ML-RPBE gives the Co2Ni5Pt (0 0 1) surface in Immm a N adsorption energy (RPBE) of 0.08 eV.